Q: What does ML-RPBE give for a (112) slab of Th$_{2}$Si in I4/mcm, No. 140?
A: The adsorption energy of C by RPBE is 1.16 eV.

Task: estimate the ML-r2SCAN result for Al and Si on each other's sites in Ca3Al3NbSi2O14 in P321 (charge: 0).
Answer: energy to exchange two nearby atoms 0.94 eV

Q: What does ML-r2SCAN give for Ba3Pt4Ga2 in C2/m?
A: The plasma frequency is 3.23 eV.

Task: estimate the ML-r²SCAN+rVV10 result for Zn$_{4}$Te$_{3}$Se in I-42m, No. 121 (at 300 K).
Answer: isotopically pure lattice thermal conductivity 12.8 W/(m K)

Task: estimate the ML-HSE06 result for Ca$_{2}$SrO$_{3}$ in Immm, No. 71.
Answer: predicted band gap 4.93 eV

Q: What does ML-r2SCAN give for the ZrNi$_{2}$Si$_{2}$/InAs(100) interface?
A: The interface energy is 0.91 J/m².

Task: estimate the ML-HSE06 result for non-crystalline Se$_{0.66}$S$_{0.22}$Ge$_{0.12}$ (remark: a learned potential made the glass).
Answer: predicted gap without tail states 2.49 eV

Task: estimate the ML-r2SCAN result for the (5-1-43) surface of V8Co in R-3.
Answer: work function 3.93 eV

Q: What does ML-r2SCAN give for PH$_{22}$C$_{26}$N in P2$_{1}$, No. 4?
A: The electron effective mass is 5.9 m_e.

Task: estimate the ML-r²SCAN+rVV10 with HSE06 band edges result for a Pb dopant on a Bi site (Pb$_\text{Bi}$) in MgBi$_{2}$S$_{4}$ in R-3m, No. 166 (in the growth that favours it most) (remark: further charges may be stable).
Answer: formation energy with Fermi level in mid gap 0.05 eV

Task: estimate the ML-r²SCAN with HSE06 band edges result for the Ta$_{3}$Sb/O-terminated diamond(100) interface (remark: this method failed a lab check).
Answer: electron barrier 2.88 eV

Task: estimate the ML-r²SCAN+rVV10 result for Pm-3m LaZn(100) on P2/c YTaO4(001) (remark: this method failed a lab check).
Answer: work of separation 1.62 J/m²

Task: estimate the ML-r²SCAN+rVV10 with HSE06 band edges result for a La dopant on a Ba site (La$_\text{Ba}$) in GaBa$_{2}$GeN in P2$_{1}$/m, No. 11 (in the growth that favours it most) (remark: further charges may be stable).
Answer: formation energy with Fermi level in mid gap -0.07 eV

Q: What does ML-HSE06 give for HgNbO3F in Pna21?
A: The formation energy is -2.08 eV/atom.

Task: estimate the ML-r²SCAN on a learned potential's paths result for vacancy-mediated S self-diffusion in Nb$_{2}$LiS$_{4}$ in P-3m1, No. 164 (path: the easiest).
Answer: migration barrier 1.28 eV

Task: estimate the ML-r²SCAN with HSE06 band edges result for the ScIr$_{2}$/GaN(0001) interface (remark: this method failed a lab check).
Answer: electron barrier 0.92 eV

Q: What does ML-r2SCAN give for amorphous As68Sc32 oxynitride with 34% N (remark: a learned potential made the glass)?
A: The formation energy is -1.83 eV/atom.

Task: estimate the ML-r2SCAN result for MnCsAs$_{3}$Se$_{6}$ in P2$_{1}$, No. 4 (at 300 K).
Answer: isotopically pure lattice thermal conductivity 0.50 W/(m K)

Task: estimate the ML-RPBE result for a (111) slab of Zr$_{2}$Te$_{3}$ in C2/m, No. 12.
Answer: adsorption energy of H by RPBE -0.02 eV

Task: estimate the ML-r²SCAN+rVV10 result for P4/nmm CaHI(001) on Imma MgB7(010) (remark: this method failed a lab check).
Answer: work of separation 0.30 J/m²

Task: estimate the ML-r²SCANh result for Bi$_{2}$Sn$_{5}$Ba$_{9}$O$_{19}$ in P3$_{2}$, No. 145.
Answer: static dielectric constant 20.0

Task: estimate the ML-r²SCAN with HSE06 band edges result for a Hf antisite on the K site (Hf$_\text{K}$) in HfLiKO$_{3}$ in Cmcm, No. 63 (remark: further charges may be stable).
Answer: transition level above valence band (0/-1) 5.28 eV

Task: estimate the ML-r2SCAN result for PdIrZr$_{2}$ in Amm2, No. 38.
Answer: shear modulus 41.9 GPa

Task: estimate the ML-r²SCAN+rVV10 with HSE06 band edges result for cubic CsCl(110) on a trigonal SrZn$_{2}$P$_{2}$(10-11) substrate, coincidence cell 2.
Answer: valence offset (film less substrate) -3.85 eV